Task: estimate the ML-r2SCAN+rVV10 with HSE06 band edges result for Ni (001) on top of rock salt-structured SrO (001).
Answer: n-type SBH 2.12 eV

Q: What does ML-DFT (r2SCAN) give for V₆Cr₁₂Ni₂Ir₁₅Pd (space group P2₁, monoclinic)?
A: The shear modulus is 130 GPa.

Task: estimate the ML-DFT (r2SCAN) result for Ca₂Lu₄I₂BrN₃(10-11) (space group P-3m1, trigonal).
Answer: surface energy 0.60 J/m2

Q: What does ML-r2SCAN+rVV10 give for the (121) surface of SrHfSc2Al2Se9 (space group Pnma)?
A: The surface energy is 0.67 J/m2.

Q: What does ML-DFT (r2SCAN) give for LiGa₄ (space group I4/m, tetragonal)?
A: The plasma energy ħω_p (r2SCAN) is 7.77 eV.

Q: What does ML-r2SCAN on a learned potential's paths give for Sc migration by the interstitial mechanism in Hf3ScGa2N7 (space group P3) (charge: 2, path: the easiest)?
A: The activation barrier for hopping is 1.80 eV.

Task: estimate the ML-r2SCAN+rVV10 with HSE06 band edges result for aluminum incorporated on the magnesium sublattice in Er₂MgSe₄ (space group Fd-3m, cubic) (remark: further charges may be stable; 4f levels left out).
Answer: (0/+) level relative to the valence band maximum 2.16 eV

Task: estimate the ML-r2SCAN+rVV10 result for rock-salt LiF (100) on a hexagonal Cr₂AlC (10-10) substrate, coincidence cell 3 (remark: this method failed a lab check).
Answer: ideal work of separation 0.44 J/m2

Q: What does ML-DFT (r2SCAN) give for Ba₆N₃Br₂F (space group P-3m1, trigonal)?
A: The electron effective mass is 0.61 m₀.

Task: estimate the ML-HSE06 with spin–orbit coupling result for the junction between AlAs₀.₅Sb₀.₅ and AlAs grown on GaAs₀.₇₅P₀.₂₅(001) (remark: this method failed a lab check).
Answer: valence-band offset (AlAs₀.₅Sb₀.₅ minus AlAs) 0.84 eV

Task: estimate the ML-r2SCAN+U result for RbScZr2O6 (space group I-42d).
Answer: m_h 4.2 m₀

Task: estimate the ML-DFT (r2SCAN) result for a LaNb/amorphous ZrO₂ gate stack (remark: a learned potential made the glass).
Answer: unrelaxed W_sep 3.41 J/m2

Q: What does ML-DFT (r2SCAN) give for Mn₃Ta₉Co(010) (space group P1, triclinic)?
A: The COOH adsorption energy using the regularized-restored SCAN (r²SCAN) functional is -2.81 eV.

Task: estimate the ML-r2SCAN+rVV10 result for C₁₁H₁₄S₄O₉Zn (space group P-1, triclinic).
Answer: heat of formation -0.57 eV per atom

Q: What does ML-r2SCAN with HSE06's shift give for a-Ti₀.₅₄B₀.₄Zr₀.₀₆Ox (remark: a learned potential made the glass; this method failed a lab check)?
A: The estimated Tauc gap is 4.18 eV.

Task: estimate the ML model of a dielectric-dependent hybrid with spin–orbit coupling result for the junction between Y₀.₅Bi₀.₅ScO₃ and KTaO₃ grown on K₀.₅Ag₀.₅TaO₃(001) (remark: this method failed a lab check).
Answer: conduction-band offset (KTaO₃ minus Y₀.₅Bi₀.₅ScO₃) -1.39 eV